compound & symmetry & system & method & remark & result \\
\hline
Ca1 S2 Zn1 & Pnma & (010)-oriented surface & ML-r2SCAN & - & ionisation energy 5.52 eV \\
amorphous Al$_{2}$O$_{3}$/crystalline Ta$_{3}$NbN$_{4}$ interface & - & - & ML-r2SCAN & a learned potential made the glass & unrelaxed interfacial separation energy per unit area 1.03 J/m2 \\
Al2 Se7 Si2 & C2 & - & ML-r2SCAN+rVV10 & - & incompressibility 31.7 GPa \\
Cr1 Ti5 & C2/m & - & ML-r2SCAN & - & rigidity modulus 49.0 GPa \\
F2 Nb1 O4 V1 & R-3 & - & ML-DD-RSH-CAM with spin-orbit coupling & - & estimated band gap E$_{g}$ 5.17 eV \\
Ca1 N2 Zr1 & I4$_{1}$/amd & (001)-oriented surface & ML-r2SCAN & - & ionisation energy 3.38 eV \\
Mg3 U1 & Pm-3m & (111)-oriented surface & ML-RPBE & - & E$_{ads}$(H) from RPBE -0.50 eV \\
amorphous Si93Mg7 oxynitride with 17% N & - & - & ML-r2SCAN & a learned potential made the glass & static dielectric constant 4.91 \\
NaTlCaBr6 & P-31c & - & ML-r2SCAN+rVV10 & - & formation enthalpy -1.41 eV atom⁻¹ \\
film of amorphous Ga$_{0.8}$Pr$_{0.2}$O$_{2.3}$ on GaN & - & - & ML-r2SCAN with hybrid band edges & a learned potential made the glass; this method failed a lab check; 4f levels left out & conduction band discontinuity (Ga$_{0.8}$Pr$_{0.2}$O$_{2.3}$ relative to GaN) 1.07 eV \\
C6 K2 N6 Pt1 & P-31m & - & ML-r2SCAN and HSE06 & - & ε$_{∞}$ 2.18 \\
Au1 Fe3 N1 & Pm-3m & (100)-oriented surface & ML-r2SCAN & - & surface energy 1.65 J/m2 \\
amorphous Nb86B10Si4 & - & - & ML-r2SCAN & a learned potential made the glass; the modulus is about 15% above a fully relaxed glass's & tensile modulus 126 GPa \\
Co1 Mn3 Ti4 & Pmmm & - & ML-r2SCAN & - & estimated band gap E$_{g}$ 0.00 eV \\
In1 Mg2 Na1 Se4 & Pmn2$_{1}$ & temperature: 300 & ML-r2SCAN & - & mean κ$_{lat}$ at room temperature with no phonon–isotope scattering (r2SCAN phonon BTE) 3.5 W/mK \\
amorphous Ta$_{0.49}$Al$_{0.44}$Sc$_{0.07}$O$_{1.99}$ & - & - & ML-r2SCAN & a learned potential made the glass & static dielectric constant 13.4 \\